formula  space group  method  remark  result
cubic NbScBa2O6  Fm-3m, cubic  ML-DFT-r2SCAN  without LO-TO splitting  ω_max(Γ) 787 cm-1
tetragonal GaZn3Hf4Ba2  P-4m2, tetragonal  ML-DFT-r2SCAN  -  K0 57 GPa
melt-quenched amorphous Te0.58Sb0.36Se0.06  -  ML-r2SCAN+rVV10  a learned potential made the glass  gravimetric density 5.8 g/cc
orthorhombic Rh2FeCr  Amm2, orthorhombic  ML-DFT-PBEsol  -  resistivity ρ at 300 K 21 uOhm cm